Calculated results with some random noise added

| crystal | space group | case | functional | remark | result |
|---|---|---|---|---|---|
| Si3N4 | P63/m | La(i) [+3], β-phase | approximate HSE06 | - | long-range migration barrier (along [0 0 1]) 0.11 eV |
| polar orthorhombic HfO2 | Pca21 | C on O's site next to Mg on Hf's site | approximate HSE06 | the host may rearrange around Mg_Hf(0) | binding energy (positive if they attract) (between neutral defects) 5.33 eV |
| Si2N2O | Cmc21 | N substituting for O | approximate HSE06 | - | 0/-1 charge-state transition energy above the VBM 1.49 eV |
| 4H-SiC | - | Al occupying one Si site immediately neighbouring the B-on-Si substitution | approximate HSE06 | - | 0/-1 ionization level above the VBM 0.92 eV |
| α-quartz SiO2 | - | tin on the silicon site next to a V_Si vacancy | approximate HSE06 | Sn_Si–v_Si(-1) can rearrange into a lower defect; Sn_Si–v_Si can rearrange into a lower defect | pair binding energy at total charge -1 2.66 eV |
| β-Ga2O3 | C2/m | Li_Ga-Ti_Ga pair | approximate HSE06 | - | position of the +1/0 level above the VBM 1.2 eV |
| Hf0.5Zr0.5O2 in hafnia's polar orthorhombic form, with Hf and Zr in alternate (001) planes | - | nearest-neighbour configuration of the Sc-on-Hf substitution and a single F atom replacing O | approximate HSE06 | - | binding energy of the neutral pair 4.46 eV |
| zinc-blende GaAs | - | interstitial B in charge state -1 | approximate HSE06 | - | hopping barrier for long-range diffusion (in all three dimensions) 0.97 eV |
| wurtzite AlN | P63mc | substitutional Li on the Al site and one Si atom in place of a host Al atom side by side | approximate HSE06 | - | binding energy of the +1 complex 0.58 eV |
| zinc-blende ZnSe | - | Al_Zn-Cl_Se complex | approximate HSE06 | the host may rearrange around Al_Zn–Cl_Se(0) | binding energy, neutral complex from neutral partners 0.17 eV |
| m-ZrO2 | - | first-neighbour pair formed by a single O interstitial and an extra O atom between lattice sites | approximate HSE06 | - | -2/-4 level relative to the VBM 2.58 eV |
| crystalline InGaZnO4, with Ga and Zn ordered in rows | - | nearest-neighbour pair of substitutional Li on the Zn site and a vacant O site | approximate HSE06 | - | pair binding energy at total charge -1 0 eV |
| Cu2O | Pn-3m | migration of interstitial P, cuprite, charge +1 | approximate r2SCAN | At the highest saddle the closed shell isn't the lowest electronic state | energy barrier for diffusion (excluding formation) (in all three dimensions) 1.14 eV |
| TiO2 | P42/mnm | vacancy-mediated zirconium diffusion, rutile, on Ti's site, paired with a vacancy of Ti, charge -4 | approximate HSE06 | - | long-range migration barrier (along [0 0 1]) 2.47 eV |
| rhombohedral LaAlO3 | - | Sr_La-H_i complex | approximate HSE06 | - | defect-pair binding energy for Sr_La(-1) + H_i(-1) → Sr_La–H_i(-2) -0.4 eV |
| hafnon, HfSiO4 | - | 1NN complex of the Ti-on-Hf substitution with the O vacancy | approximate HSE06 | some electrons of Ti_Hf–v_O(-3) may be the host's own; some electrons of v_O(-3) may be the host's own | pair binding energy for a Fermi level at the conduction band's bottom -1.26 eV |
| wurtzite GaN | - | F_i defect and F substituting for N side by side | approximate HSE06 | F_i can rearrange into a lower defect | binding energy (positive if they attract) (F_N(+2) + F_i(-1) → F_N–F_i(+1)) 3.08 eV |
| ZrSiO4 | I41/amd | P substituting for Si beside a La atom occupying a Zr site | approximate HSE06 | - | CBM-referenced depth of ε(+1/0) 6.39 eV |
| In2O3 | - | O-site C with an adjacent O vacancy carrying total charge 0, bixbyite | approximate HSE06 | r2SCAN's barrier changed by -0.36 eV from the smaller supercell to the larger, so it may not be converged in the cell's size | energy barrier for diffusion (excluding formation) (at least along [1 1 1]) 1.7 eV |
| MgO | Fm-3m | sodium at a magnesium site beside boron replacing a magnesium atom | approximate HSE06 | - | binding energy (positive if they attract) (B_Mg(+1) + Na_Mg(-1) → B_Mg–Na_Mg(0)) 1.03 eV |
| wurtzite ZnO | - | interstitial Ta in the +5 charge state | approximate HSE06 | In r2SCAN a form with the displaced host atom further from the guest, or the host further rearranged, lies up to 0.8 eV below the lowest compact form | activation energy for migration (within the (0 0 1) plane) 1.15 eV |
| h-BN | P63/mmc | B substituting for N next to a missing N atom | approximate HSE06 | - | binding energy (positive if they attract) (B_N(0) + v_N(+1) → B_N–v_N(+1)) 0 eV |
| silicon | - | S_Si-N_i pair | approximate HSE06 | - | defect-pair binding energy for S_Si(+1) + N_i(0) → S_Si–N_i(+1) 1.84 eV |
| tetragonal SrTiO3 | - | Mg on Ti's site next to interstitial H | approximate HSE06 | sensitive to the host's soft mode; the perfect host can distort, which the reference lacks; the host may rearrange around Mg_Ti–H_i(+1); the host may rearrange around Mg_Ti(0) | binding energy at E_F = the host's own trapped hole's level 0.06 eV |